Calculated results with some random noise added

4H-SiC, Va_Si-F_C; approximate HSE06 (remark: v_Si can rearrange into a lower defect); binding energy ((F_C–Va_Si)^{0} from F_C^{+1} + Va_Si^{-1}, positive if bound): 3.98 eV
beta-Si3N4, Si_N-Hf_Si; approximate HSE06 (remark: some electrons of Hf_Si–Si_N(-3) may be the host's own; some electrons of Hf_Si(-2) may be the host's own); binding energy ((Hf_Si–Si_N)^{-3} from Hf_Si^{-2} + Si_N^{-1}, positive if bound): -0.26 eV
cubic Y2O3, N_O-Hf_Y; approximate HSE06; binding energy ((Hf_Y–N_O)^{0} from Hf_Y^{+1} + N_O^{-1}, positive if bound): 0.46 eV
hexagonal GaN, Si_Ga-Mn_Ga; approximate HSE06; binding energy ((Mn_Ga–Si_Ga)^{0} from Mn_Ga^{-1} + Si_Ga^{+1}, positive if bound): 0.55 eV
quartz (SiO2) (P3_221), Zr_Si-F_O; approximate HSE06; binding energy (n-type limit, E_F = E_c, positive if bound): 0.47 eV
diamond cubic Si, Va_Si-Te_Si; approximate HSE06; binding energy (neutral defects, positive if bound): 3.46 eV
monoclinic HfO2, Si_Hf-F_O; approximate HSE06 (remark: some electrons of Si_Hf(-2) may be the host's own); binding energy ((F_O–Si_Hf)^{-1} from F_O^{+1} + Si_Hf^{-2}, positive if bound): 1.14 eV
beta-Ga2O3 (C2/m), Al on Ga's site next to a vacancy of O; approximate HSE06 (remark: Al_Ga–v_O(+2) has rearranged away from the named sites); binding energy ((Al_Ga–Va_O)^{+2} from Al_Ga^{0} + Va_O^{+2}, positive if bound): 0.06 eV
HfZrO4 (Pc), La on Hf's site next to La on Hf's site, an ordered alloy; approximate HSE06 (remark: the host may rearrange around La_Hf–La_Hf(0); La_Hf–La_Hf can rearrange into a lower defect); binding energy (neutral defects, positive if bound): 0.56 eV
CuAu-I ordered InGaAs2 (P-4m2), Si on In's site next to Zn on Ga's site, an ordered alloy; approximate HSE06; binding energy (n-type limit, E_F = E_c, positive if bound): 0.41 eV
cubic CdTe, Va_Cd-Br_Te; approximate HSE06; binding energy ((Br_Te–Va_Cd)^{+1} from Br_Te^{+1} + Va_Cd^{0}, positive if bound): 0.41 eV
θ-Al2O3 (C2/m), Hf on Al's site next to a vacancy of Al; approximate HSE06 (remark: v_Al(+2) can rearrange into a lower defect; the host may rearrange around v_Al(+2)); binding energy (p-type limit, E_F = E_v, positive if bound): -0.55 eV